Neural-network predictions for materials that may not exist (not first-principles results).

- Sr<sub>3</sub>Ca<sub>4</sub> (I4/mmm, No. 139): ML-DFT (r2SCAN) ΔH<sub>f</sub> 0.04 eV per atom
- GeRh<sub>2</sub>IrGa<sub>4</sub> (R-3m, No. 166): ML-DFT (r2SCAN) ΔH<sub>f</sub> -0.40 eV per atom
- GeV<sub>2</sub>S<sub>7</sub> (P-1, No. 2): ML-r²SCAN+rVV10 ΔH<sub>f</sub> -0.68 eV per atom
- MoSi<sub>2</sub>P<sub>4</sub> (R3m, No. 160): ML-DFT (r2SCAN) ΔH<sub>f</sub> -0.37 eV per atom